Surrogate-model predictions

| Crystal | Theory | Remark | Result |
|---|---|---|---|
| hexagonal WC(10-10)/cubic Cu3NbSe4(100) stack | ML-estimated r2SCAN+rVV10 | this method failed a lab check: work of separation | work of separation per unit area 1.08 J/m^2 |
| hexagonal Mg(10-10)/hexagonal Zn(0001) stack | ML-estimated r2SCAN+rVV10 | - | work of separation per unit area 1.32 J/m^2 |
| RuAl(110) on a BaWO4(101) substrate | ML-estimated r2SCAN+rVV10 | this method failed a lab check: a work of adhesion's change between two substrates | interface separation energy 0.54 J/m^2 |
| orthorhombic CaAg(010)/hexagonal Cd(10-11) stack | ML-estimated r2SCAN+rVV10 | - | work of separation per unit area 1.53 J/m^2 |
| cubic Pd13Te3(111)/W(110) [Im-3m] stack | ML-estimated r2SCAN+rVV10 | - | work of separation per unit area 4.45 J/m^2 |
| hexagonal BaAg5(10-10)/tetragonal SrS2(001) stack | ML-estimated r2SCAN+rVV10 | this method failed a lab check: work of separation | work of separation per unit area 2.11 J/m^2 |
| Pm-3m ZrRu(100) on Pm-3m PdCu3(100) | ML-estimated r2SCAN+rVV10 | - | work of separation per unit area 3.91 J/m^2 |
| I-43d Y2C3(100) on F-43m CuI(100) | ML-estimated r2SCAN+rVV10 | this method failed a lab check: work of separation | work of separation per unit area 0.9 J/m^2 |
| P63/mmc Zr(10-11) on R3m NiS(10-11) | ML-estimated r2SCAN+rVV10 | - | work of separation per unit area 4.14 J/m^2 |
| Pmn21 WTe2(001) on Pn-3m Cu2O(111) | ML-estimated r2SCAN+rVV10 | this method failed a lab check: work of separation | work of separation per unit area 0.54 J/m^2 |
| Im-3m Na(100) on Fd-3m YNi2(111) | ML-estimated r2SCAN+rVV10 | - | work of separation per unit area 1.23 J/m^2 |
| cubic CsF(100)/cubic RuSe2(100) stack | ML-estimated r2SCAN+rVV10 | - | work of separation per unit area 0.28 J/m^2 |